Source of all values: a machine-learned model estimating the named method's output, not calculations or measurements. Some random noise has been added.

The estimated r2SCAN+rVV10 work of adhesion (energy per area to part the interface into relaxed surfaces, leaving the impurity where the energy is lower) for In(101) on ZnO(11-20) (wurtzite structure) with Cl at 1.17 monolayer coverage trapped beneath the film (remark: this method failed a lab check: a work of adhesion's change between two substrates) is 0.95 J/m².
For a system consisting of an extra Zr atom between lattice sites and Zn occupying one Ge site in adjacent positions in the Ge lattice, the estimated HSE06 neutral complex binding energy is 1.86 eV.
Estimated r2SCAN+rVV10 separation energy per unit area (after relaxation, impurity kept on the side that minimizes the energy) for an overlayer of Ni(001) on corundum-type Al2O3(11-20) with 9.8e14 atoms/cm² of O at the buried interface (remark: this method failed a lab check: a work of adhesion's change between two substrates): about 1.9 J/m².
For the vacancy-dopant cluster binding energy (amount by which the neutral cluster lies below all its isolated neutral parts) for a cluster of one Sn and one P substituted next to a vacancy in germanium, the estimated HSE06 value is about 2.2 eV.
Method: estimated r2SCAN; property: relaxed work of separation; structure: tungsten carbide-type TaN(10-10) coated with W(110), with Cr at a coverage of 2/3 ML at the boundary (remark: not checked against measurements); value: 3.2 J/m².
Next is the first-neighbour pair formed by Ti at an interstitial site and Ti substituting for In in bixbyite In2O3, where estimated HSE06 puts the neutral-state binding energy at about -0.6 eV.
Checked the estimated r2SCAN interfacial segregation energy (energy at the preferred interface site, taking the semiconductor interior as zero) for the Ta/Si(001) interface with a single Zn interstitial (remark: an idealized interface) and got -2.30 eV.
The estimated r2SCAN value of the interface segregation energy for an interface between IrSi and Si(110) containing interstitial Mn (remark: an idealized interface) is -2.2 eV.
For the best-site segregation energy for a substitutional P atom sitting between the Cr3Si (A15) film and the SiGe(110) surface (remark: an idealized interface), the estimated r2SCAN value is about -1.55 eV.
The estimated r2SCAN value of the segregation energy (negative when the best interface site is more stable than a site inside the semiconductor) for a single B atom replacing Ge at an interface site in the Hf/Ge(001) stack (remark: an idealized interface) is about -0.47 eV.
The dopant segregation energy that estimated r2SCAN assigns to the Ni4B3 (relaxed from COD 1510942)/Si(001) heterointerface hosting an interstitial Au atom (remark: an idealized interface) is -2.57 eV.
Within the estimated HSE06 approximation, the binding energy (cost of moving the two defects far apart, all species neutral) for Mo at a site normally held by Ge next to interstitial Ru in Ge takes the value 1.81 eV.
Using estimated r2SCAN, we find that the relaxed interfacial work of separation for Cu(001) on VN(110) (rock salt structure) with 10.6 atoms of Zr per square nanometre between them (remark: not checked against measurements) is 3.4 J/m².
The estimated r2SCAN value of the bulk-to-interface segregation energy for Al substituting for Ge in the interfacial region of amorphous Lu2O3/Ge(001) (remark: an idealized interface; a learned potential made the glass) is -2.0 eV.
Checked the estimated HSE06 defect binding energy (pair and separate parts all uncharged, positive means bound) for substitutional Sb on the O site next to an empty O lattice site in zircon, ZrSiO4 and got about 3.35 eV.
Density functional theory with estimated r2SCAN+rVV10 puts the relaxed film-substrate work of separation for the Rh(111)/SrHfO3(001) (orthorhombic perovskite structure) junction incorporating 5.3 atoms of N per square nanometre (remark: this method failed a lab check: a work of adhesion's change between two substrates) at 1.3 J/m2.
Density functional theory with estimated HSE06 puts the pair stabilization energy (energy saved by combining two neutral defects into a neutral complex) for the nearest-neighbour pair of Ba at a site normally held by Ge and Ag occupying one Ge site in SiGe at 1.1 eV.
We report the estimated HSE06 neutral-pair binding energy for the As-on-Te substitution next to a single Cr atom replacing Cd in zinc-blende CdTe as about 1.52 eV.
